formula & symmetry & case & method & remark & result \\
\hline
cubic Pt & I-43m & single molybdenum impurity atom & ML-DFT-r2SCAN & - & heat of solution from its element -1.9 eV \\
amorphous SiO2/HfO2 with an oxide layer of 75% La and 25% Tl & - & - & ML-DFT-r2SCAN & a learned potential made the glass; this method failed a lab check; the HfO2 is largely crystalline & threshold shift -0.79 V \\
Ru3V/amorphous HfO2 interface & - & - & ML-DFT-r2SCAN & a learned potential made the glass; this method failed a lab check & effective work function 4.2 eV \\
tetragonal Ag2GaAlSe4 & I-4 & Mg(Ga) defect & ML-r2SCAN+rVV10 with HSE06 band edges & further charges may be stable & transition level above valence band (0/-1) 0.1 eV \\
cubic MgNbNi4(311) slab & F-43m & - & ML-DFT-r2SCAN & - & surface energy 2.2 J/m2 \\
SrSnO3(001) covered by Zn(0001) & - & - & ML-r2SCAN+rVV10 with HSE06 band edges & - & electron barrier 0.2 eV \\
amorphous Ti66B11Fe23 & - & - & ML-DFT-r2SCAN & a learned potential made the glass & density 5.2 g/cm³ \\
Ta6Zn4GePd8 & C2/m & - & ML-DFT-r2SCAN & - & energy of formation -0.3 eV/atom \\
amorphous (HfO2)0.616(La2O3)0.163(ZrO2)0.151(SiO2)0.07 & - & - & ML-r2SCAN+rVV10 & a learned potential made the glass & density 7.6 g/cm³ \\
monoclinic Ba7Sr2Sn2Au3 & C2/m & - & ML-DFT-r2SCAN & - & estimated band gap 0.0 eV \\
Ta2O5(110) covered by Pb(001) & - & - & ML-r2SCAN+rVV10 with HSE06 band edges & - & electron barrier 1.8 eV \\
cubic In3GaF6 & Fm-3m & - & ML-DFT-HSE06 & - & estimated band gap 3.0 eV \\
tetragonal Ge2B8H9C4N5 & I-4 & - & ML-r2SCAN+rVV10 & - & hole mass 2.2 m_e \\
orthorhombic Ti5TaIr6 & Immm & - & ML-DFT-r2SCAN & - & bulk modulus 252 GPa \\
tetragonal Ag2ZnSnS4 & I-42m & Mo(Zn) defect & ML-r2SCAN with HSE06 band edges & further charges may be stable & transition level above valence band (+1/0) 1.0 eV \\
tetragonal La2CoCu & P4/mmm & - & ML-DFT-r2SCAN & - & shear modulus 22 GPa \\